Task: estimate the ML-r²SCAN with HSE06's shift result for a-Se49Sb44Ge7 (remark: a learned potential made the glass; this method failed a lab check).
Answer: estimated Tauc band gap 0.88 eV

Task: estimate the ML-r²SCAN+rVV10 result for Zr-terminated 211 MAX-type Zr2SnC(0001) with a La(111) overlayer (remark: this method failed a lab check).
Answer: W_sep 2.74 J/m^2

Task: estimate the ML-r2SCAN meta-GGA result for trigonal Sr3CaSb6Pd2Pt6Au2 (P3m1).
Answer: estimated band gap Eg 0.00 eV

Q: What does ML-r2SCAN meta-GGA give for K3Ag2O4 (Cmcm)?
A: The incompressibility is 40.1 GPa.